# A fitted model's guesses for possibly hypothetical materials (not simulated directly)

When CrAgAl2 (P4/mmm) is calculated with ML-DFT-r2SCAN, the resistivity times mean free path is 17.3 ×10⁻¹⁶ Ω m².
We ran ML-DFT-r2SCAN on Ca3LaTePt7 (Imm2, no. 44) and found that its Poisson ratio is 0.338.
We ran ML-r²SCAN+U on Rb3Zn2MnF9 (P-3m1, no. 164) and found that its estimated least direct gap is 3.74 eV.
We ran ML-DFT-r2SCAN on As2SiO5 (C2/c) and found that its strongest infrared line's intensity is 1305 km/mol.
We ran ML-DFT-r2SCAN on TbPtBi (Pnma) and found that its elastic constant (C13) is 72 GPa.
We ran ML-r²SCAN+rVV10 on AsS2 (C2, no. 5) (temp. 300 K) and found that its lattice thermal conductivity (c) is 0.97 W/(m K).
We ran ML-DFT-r2SCAN on ZrPdZn4 (Cmcm, no. 63) and found that its permittivity at 633 nm (ε2) is 18.6.
We ran ML-DFT-r2SCAN on NbRhV (Cmcm, no. 63) and found that its interband ε2 (1.25 eV) is 52.4.